Estimates, from a fitted model

Columns: ML-estimated formation enthalpy [eV/atom]; ML-estimated linear thermal expansion coefficient [10⁻⁶ K⁻¹]
sodium molybdenum sulfide (Na2MoS4): -0.91 29.1
Nd3Sn2S3I4Cl3: -1.69 19.9
yttrium cobalt oxide (Y3Co5O12): -2.36 8.3
K2SO3 (space group P21/c, No. 14): -1.95 33.3
intermetallic CsY: 0.11 29.8
strontium cobalt nitride (Sr13Co2N10): -0.75 15.3
Er3Si4: -0.76 11.3
cesium sodium lanthanum hydride (Cs2NaLaH6): -0.43 24.9
Fe3S7V3: -0.86 15.2
KLu2NO5: -2.59 14.8
cadmium calcium oxide (Cd0.11Ca0.89O): -3.07 13.1
NCl5: 0.12 36.4
Ca5Te2Cl6O24: -1.19 29.0
intermetallic V0.94Ti0.06: -0.04 8.5
H4EuVS2O8: -1.77 12.9
intermetallic Al12In: -0.01 21.2
C6Br6: 0.10 37.3
iron mercury iodide (Fe3Hg2I10): -0.36 21.6
Mg5Sb3: -0.48 22.7
iridium selenide (Ir2Se3): -0.37 8.4
Sn0.001Si0.999: -0.08 2.5
potassium rhenium selenide (KReSe4): -0.55 27.8
yttrium boride (YB3): -0.62 7.4
Nd2Gd2Ti2SO9: -3.53 9.7
potassium ruthenium sulfide (K2RuS6): -0.74 24.6
Co0.9V0.1O2: -1.19 11.9
rubidium nitride (RbN) (space group Cmcm, No. 63): -0.13 34.3
Sc5Ge3: -0.96 12.3
silver mercury iodide (AgHgI3): -0.34 22.5
intermetallic MnBi3: -0.04 19.3
intermetallic AlGa: -0.04 20.3
MgFe2: 0.02 13.4